Fe$_7$MnPa$_8$ (I4$_1$/amd, #141) by ML-DFT (PBEsol) -> ρ(300 K) 51 μΩ-cm
Ta$_4$GaTe$_8$ (Amm2, #38) by ML-r2SCAN meta-GGA -> ρ(300 K) 209 μΩ-cm
Ga$_2$Ag$_2$Sm (I4/mmm, #139) by ML-r2SCAN meta-GGA -> ρ(300 K) 15.7 μΩ-cm
Pd$_2$Li$_6$Si (R$\bar{3}$m, #166) by ML-DFT (PBEsol) -> ρ(300 K) 17.7 μΩ-cm